* interface between CdRu and HfO2, with 2 interfacial O atoms per nm²: ML-r²SCAN (remark: a learned potential made the glass) unrelaxed work of separation 1.75 J/m²
* Mo3Co on amorphous HfO2: ML-r²SCAN (remark: a learned potential made the glass) unrelaxed work of separation 2.74 J/m²
* interface between crystalline Cr and HfSiO4: ML-r²SCAN (remark: a learned potential made the glass) unrelaxed work of separation 2.23 J/m²
* interface between Ir3W and SiO2: ML-r²SCAN (remark: a learned potential made the glass) unrelaxed work of separation 0.77 J/m²
* Ni3Co on amorphous HfO2: ML-r²SCAN (remark: a learned potential made the glass) unrelaxed work of separation 2.01 J/m²
* interface between crystalline MoNbC2 and HfSiO4: ML-r²SCAN (remark: a learned potential made the glass) unrelaxed work of separation 0.85 J/m²
* Ag3La on amorphous HfO2: ML-r²SCAN (remark: a learned potential made the glass) unrelaxed work of separation 2.30 J/m²
* crystalline W3Os on amorphous Al2O3: ML-r²SCAN (remark: a learned potential made the glass) unrelaxed work of separation 2.48 J/m²
* largely disordered Zr3Ir on amorphous ZrO2: ML-r²SCAN (remark: a learned potential made the glass) unrelaxed work of separation 4.37 J/m²
* largely disordered Tc3Pb on amorphous ZrO2 with 4.5 O/nm² between them: ML-r²SCAN (remark: a learned potential made the glass) unrelaxed work of separation 2.29 J/m²
* interface between RhAl and ZrO2: ML-r²SCAN (remark: a learned potential made the glass) unrelaxed work of separation 2.08 J/m²
* interface between largely disordered RuW and Al2O3: ML-r²SCAN (remark: a learned potential made the glass) unrelaxed work of separation 2.61 J/m²